Estimates for ideal, clean interfaces

surrogate r2SCAN+rVV10 gives the Nb$_{3}$Ge(110) [Pm$\bar{3}$n]/GaAs(110) [F$\bar{4}$3m] interface (remark: this method failed a lab check: work of separation) an ideal work of separation of 2.97 J/m2.
surrogate r2SCAN+rVV10 gives the Ni$_{3}$Sn$_{4}$(001) [C2/m]/Cs$_{2}$O(0001) [R$\bar{3}$m] interface (remark: this method failed a lab check: work of separation) an ideal work of separation of 0.49 J/m2.
surrogate r2SCAN+rVV10 predicts that the Na$_{2}$Te(110) [Fm$\bar{3}$m]/TiCoSb(110) [F$\bar{4}$3m] interface has an ideal work of separation of 1.03 J/m2.
surrogate r2SCAN+rVV10 predicts that the DyH$_{2}$(111) [Fm$\bar{3}$m]/Cr$_{5}$B$_{3}$(112) [I4/mcm] interface has an ideal work of separation of 3.2 J/m2.
surrogate r2SCAN+rVV10 predicts that the fluorite-structured CdF$_{2}$(110)–Ag(001) interface (remark: this method failed a lab check: a work of adhesion's change between two substrates) has an ideal work of separation of 0.93 J/m2.
surrogate r2SCAN+rVV10 gives Cmcm Hf3AlN(001) on R-3c Ni3C(01-12) an ideal work of separation of 4.44 J/m2.
surrogate r2SCAN+rVV10 gives the Ta(110) [Im$\bar{3}$m]/La$_{2}$O$_{2}$Te(102) [I4/mmm] interface (remark: this method failed a lab check: work of separation) an ideal work of separation of 1.19 J/m2.
surrogate r2SCAN+rVV10 predicts that the TlCl(110) [Pm$\bar{3}$m]/LiF(100) [Fm$\bar{3}$m] interface has an ideal work of separation of 0.3 J/m2.
surrogate r2SCAN+rVV10 gives the Cr$_{5}$B$_{3}$(001) [I4/mcm]/Ti$_{6}$Ge$_{5}$(010) [Ibam] interface an ideal work of separation of 4.87 J/m2.
surrogate r2SCAN+rVV10 predicts that the Al(100) [Fm$\bar{3}$m]/BiOF(001) [P4/nmm] interface (remark: this method failed a lab check: work of separation) has an ideal work of separation of 0.63 J/m2.
surrogate r2SCAN+rVV10 predicts that the IrO$_{2}$(100) [P4$_{2}$/mnm]/CdSe(110) [F$\bar{4}$3m] interface (remark: this method failed a lab check: work of separation) has an ideal work of separation of 1.22 J/m2.
surrogate r2SCAN+rVV10 gives the ZrSi(001) [Cmcm]/CsAgO(101) [I4/m] interface (remark: this method failed a lab check: work of separation) an ideal work of separation of 1.52 J/m2.